1. HfSiS–WSSe monolayer (Se side down) interface: ML-r²SCAN+rVV10 with HSE06 band edges (remark: this method failed a lab check) electron barrier 1.48 eV